Values estimated by a neural network for possibly hypothetical materials:

- triclinic S<sub>2</sub>Br<sub>2</sub>Cl<sub>2</sub> [P1, #1], (01-1)-oriented surface: ML-r2SCAN+rVV10 surface formation energy 0.15 J m⁻²
- orthorhombic Ba<sub>2</sub>Ac<sub>2</sub>S<sub>5</sub> [Cmce, #64], (311)-oriented surface: ML-r2SCAN+rVV10 surface formation energy 0.79 J m⁻²
- orthorhombic RbTi<sub>3</sub>Bi<sub>3</sub> [Immm, #71], (011)-oriented surface: ML-r2SCAN surface formation energy 0.36 J m⁻²
- hexagonal ZrGa<sub>5</sub> [P6/mmm, #191], (10-10)-oriented surface: ML-r2SCAN+rVV10 surface formation energy 0.85 J m⁻²
- monoclinic TiNb<sub>2</sub>O<sub>6</sub> [C2/m, #12], (010)-oriented surface: ML-r2SCAN surface formation energy 0.91 J m⁻²
- monoclinic SnBaS<sub>2</sub> [Pm, #6], (010)-oriented surface: ML-r2SCAN+rVV10 surface formation energy 0.52 J m⁻²
- In3Al3SiS8 [P-1], (001) surface: ML-r2SCAN surface formation energy 0.05 J m⁻²
- monoclinic Ba<sub>3</sub>Pd<sub>2</sub>Ag<sub>4</sub> [C2/m, #12], (111)-oriented surface: ML-r2SCAN surface formation energy 0.58 J m⁻²
- Al11Ge3 [Amm2], (102) surface: ML-r2SCAN surface formation energy 0.77 J m⁻²
- trigonal Cs<sub>2</sub>Te<sub>2</sub>O<sub>7</sub> [P-31m, #162], (11-21)-oriented surface: ML-r2SCAN+U+rVV10 surface formation energy 0.66 J m⁻²
- Pd6GaSe2 [I4mm], (100) surface: ML-r2SCAN+D4 surface formation energy 0.98 J m⁻²
- monoclinic Cu<sub>7</sub>Cd<sub>6</sub> [P2, #3], (11-1)-oriented surface: ML-r2SCAN surface formation energy 1.02 J m⁻²